NiMnVS<sub>4</sub> (No. 74) by ML-r2SCAN meta-GGA => Im ε<sub>inter</sub> at ħω = 0.75 eV 19.1
Ca2V2Pd (Cmce) by ML-r2SCAN meta-GGA => Im ε<sub>inter</sub> at ħω = 0.75 eV 38.0
La<sub>4</sub>Au<sub>3</sub>Sc (No. 25) by ML-r2SCAN meta-GGA => Im ε<sub>inter</sub> at ħω = 0.75 eV 54
Ti<sub>3</sub>Sn<sub>8</sub>As<sub>3</sub>Pt<sub>3</sub>Au<sub>6</sub> (No. 12) by ML-r2SCAN meta-GGA => Im ε<sub>inter</sub> at ħω = 0.75 eV 50.2
La<sub>3</sub>Ti<sub>3</sub>Al<sub>6</sub>Ni<sub>10</sub> (No. 191) by ML-r2SCAN meta-GGA => Im ε<sub>inter</sub> at ħω = 0.75 eV 46.5
ZnLaCu<sub>14</sub> (No. 38) by ML-r2SCAN meta-GGA => Im ε<sub>inter</sub> at ħω = 0.75 eV 81
ZrRhAu<sub>2</sub> (No. 160) by ML-r2SCAN meta-GGA => Im ε<sub>inter</sub> at ħω = 0.75 eV 28.9
ScRuAl4 (Pmma) by ML-r2SCAN meta-GGA => Im ε<sub>inter</sub> at ħω = 0.75 eV 22.5
CaAl<sub>2</sub>RhSi<sub>2</sub> (No. 74) by ML-r2SCAN meta-GGA => Im ε<sub>inter</sub> at ħω = 0.75 eV 20.8
Y<sub>4</sub>BSSe<sub>2</sub> (No. 10) by ML-r2SCAN meta-GGA => Im ε<sub>inter</sub> at ħω = 0.75 eV 4.77
Sr<sub>2</sub>Au<sub>3</sub>NbGe<sub>4</sub> (No. 115) by ML-r2SCAN meta-GGA => Im ε<sub>inter</sub> at ħω = 0.75 eV 31.0
InV2Te4 (R3m) by ML-r²SCAN+rVV10 => Im ε<sub>inter</sub> at ħω = 0.75 eV 9.4
Pr<sub>5</sub>Zn<sub>3</sub>C (No. 193) by ML-r2SCAN meta-GGA => Im ε<sub>inter</sub> at ħω = 0.75 eV 46.1
CuLaRu4Zn2 (P4/mmm) by ML-r2SCAN meta-GGA => Im ε<sub>inter</sub> at ħω = 0.75 eV 59
Ba<sub>2</sub>AlCaPd (No. 123) by ML-r2SCAN meta-GGA => Im ε<sub>inter</sub> at ħω = 0.75 eV 34.9
CaScCu<sub>3</sub> (No. 63) by ML-r2SCAN meta-GGA => Im ε<sub>inter</sub> at ħω = 0.75 eV 54